# Surrogate-model predictions for real and hypothetical materials

[ML-r²SCAN+rVV10] Ni₃S₈Te₄Ti₂V in P2/m, No. 10: shear modulus = 22 GPa
[ML-r²SCAN+U] CrHBrClO in C2/c: shear modulus = 14 GPa
[ML-DFT-r2SCAN] Ni₂Rh₃Ru₂ in P1̄, No. 2: shear modulus = 135 GPa
[ML-DFT-r2SCAN] MnNi10Ir4PtRh4 in Amm2: shear modulus = 107 GPa
[ML-DFT-r2SCAN] MoNbSb₂Si₂ in P2₁/m, No. 11: shear modulus = 95 GPa
[ML-r²SCAN+rVV10] Mg₄S₅Zn in Pm, No. 6: shear modulus = 22 GPa
[ML-DFT-r2SCAN] Li5V5Sb6Ir4O30 in I4/mcm: shear modulus = 66 GPa
[ML-DFT-r2SCAN] AgS₄ScSi in Cm, No. 8: shear modulus = 19 GPa